At the ML-DFT (r2SCAN) level, Sn3Cu2Y in Cmcm shows an optical reflectivity R at 633 nm of 64.5 %.
According to ML-DFT (r2SCAN), SnAlPr in P63/mmc has an ε″ (interband, 1 eV) of 37.6.